- Re(0001) on LaPO4(001) (monazite structure): ML-r²SCAN+rVV10 with HSE06 band edges Schottky barrier Φ_n 3.13 eV
- V3Nb10TiZr2Hf4 (space group R-3m, no. 166): ML-DFT (r2SCAN) rigidity modulus 31.5 GPa
- a-Si20.9Ta10.6Ti2.7O49.3N16.4: ML-hybrid DFT (HSE06) (remark: a learned potential made the glass) predicted band gap (tail states included) 3.32 eV
- CdAg2GeS4 (space group Pmn2_1, no. 31): ML-HSE06, on the structure from r²SCAN high-frequency dielectric constant (HSE06) 5.69